Within ML-r2SCAN+rVV10 with HSE06 band edges, the Ru(0001)/KMgF₃(110) (cubic perovskite type) interface is found to have an E_c − E_F at the interface of 3.6 eV. the Os(0001)/LiYF₄(101) (scheelite type) interface was studied in ML-r2SCAN+rVV10 with HSE06 band edges, where its E_c − E_F at the interface equals 4.5 eV. Within ML-r2SCAN+rVV10 with HSE06 band edges, the CuZn(110)/WO₃(1̄01) (monoclinic tungsten trioxide type) interface is found to have an E_c − E_F at the interface of 0.0 eV. Within ML-r2SCAN+rVV10 with HSE06 band edges, the Re(0001)/LaPO₄(001) (monazite type) interface is found to have an E_c − E_F at the interface of 3.1 eV. Within ML-r2SCAN+rVV10 with HSE06 band edges, the Sb(0001)/LaScO₃(001) (orthorhombic perovskite type) interface is found to have an E_c − E_F at the interface of 3.3 eV. the W(110)/Bi₂O₃(010) (bismite type) interface was studied in ML-r2SCAN+rVV10 with HSE06 band edges, where its E_c − E_F at the interface equals 1.0 eV. Co(0001) on Li2O(111) (antifluorite structure) was studied in ML-r2SCAN+rVV10 with HSE06 band edges, where its E_c − E_F at the interface equals 5.2 eV. Cu(001) on ZrO2(110) (polar orthorhombic hafnia structure) was studied in ML-r2SCAN+rVV10 with HSE06 band edges, where its E_c − E_F at the interface equals 2.1 eV.